La$_3$N$_2$SeBr (R3, #146)
functional: ML-hybrid DFT (HSE06)
estimated electronic band gap: 2.6 eV

AlSiO2N (Cc)
functional: ML-GW (G0W0 from r2SCAN)
estimated electronic band gap: 7.3 eV

Ba$_6$Y$_3$Ta$_4$Nb$_3$Sn$_2$O$_{30}$ (P1, #1)
functional: ML-DD-r2SCANH
estimated electronic band gap: 3.4 eV

VPt$_6$Al$_5$ (Cmmm, #65)
functional: ML-hybrid DFT (HSE06)
estimated electronic band gap: 0.0 eV

Li4Al2Ti5Nb4O25 (Cmc21)
functional: ML-hybrid DFT (HSE06)
estimated electronic band gap: 4.2 eV

Tl$_3$BiS$_3$ (P2$_1$/m, #11)
functional: ML-hybrid DFT (HSE06)
estimated electronic band gap: 1.1 eV

W$_2$PdPt$_3$ (Pmm2, #25)
functional: ML-hybrid DFT (HSE06)
estimated electronic band gap: 0.0 eV

BaPr$_3$Ge$_3$B$_2$As$_3$O$_{22}$ (P2$_1$, #4)
functional: ML-hybrid DFT (HSE06)
remark: 4f levels left out
estimated electronic band gap: 5.5 eV